# Neural-network predictions for materials that may not exist (not simulated directly)

With an ML model of a learned potential, we obtain for amorphous Mg56Si31Ta13 oxide a density of 3.74 g/cm3. Calculations on aluminum silicon oxynitride glass (Al₀.₆₁Si₀.₃₉O₀.₉₉₄N₀.₄₆₈) with an ML model of a learned potential yield a density of 2.84 g/cm3.